Estimates for ideal, clean interfaces

We ran surrogate r2SCAN+rVV10 on I-43d Sc4C3(100) on Immm K2PtS2(001) and found that its work of separation is 1.3 J/m².